These calculated values have been blurred a little, so none is exact.

Going by approximate HSE06+SOC, the E$_{v}$(Zn$_{0.25}$Cd$_{0.75}$Te) - E$_{v}$(Cd$_{0.5}$Mg$_{0.5}$Te) for the Cd$_{0.75}$Zn$_{0.25}$Te/Mg$_{0.5}$Cd$_{0.5}$Te heterojunction, pseudomorphic on CdTe(001) should be about 0.39 eV.
Property: E$_{v}$(In$_{0.125}$Al$_{0.875}$P) - E$_{v}$(In$_{0.25}$Al$_{0.5}$Ga$_{0.25}$P); system: the Al$_{0.875}$In$_{0.125}$P/In$_{0.25}$Al$_{0.5}$Ga$_{0.25}$P heterojunction, pseudomorphic on In$_{0.125}$Al$_{0.875}$P(001); approximate HSE06+SOC value: -0.3 eV.
For the Al$_{0.1875}$Ga$_{0.8125}$As$_{0.4375}$P$_{0.5625}$/AlP heterojunction, pseudomorphic on GaP$_{0.9375}$Sb$_{0.0625}$(001), the E$_{v}$(Al$_{0.1875}$Ga$_{0.8125}$As$_{0.4375}$P$_{0.5625}$) - E$_{v}$(AlP) expected from approximate HSE06+SOC is 1.00 eV.
The predicted E$_{v}$(Si$_{0.375}$Ge$_{0.625}$) - E$_{v}$(Si$_{0.6875}$Ge$_{0.3125}$) for the Ge$_{0.625}$Si$_{0.375}$/Ge$_{0.3125}$Si$_{0.6875}$ heterojunction, pseudomorphic on Si(001), using approximate HSE06+SOC, is 0.40 eV.
Approximate dielectric-dependent hybrid+SOC | the β-Al$_{1.25}$In$_{0.25}$Ga$_{0.5}$O$_{3}$/β-Ga$_{2}$O$_{3}$ heterojunction, pseudomorphic on β-Al$_{0.75}$In$_{0.25}$GaO$_{3}$(001) (remark: this method failed a lab check: barrier for holes) | E$_{v}$(β-Al$_{1.25}$In$_{0.25}$Ga$_{0.5}$O$_{3}$) - E$_{v}$(β-Ga$_{2}$O$_{3}$) | 0.0 eV
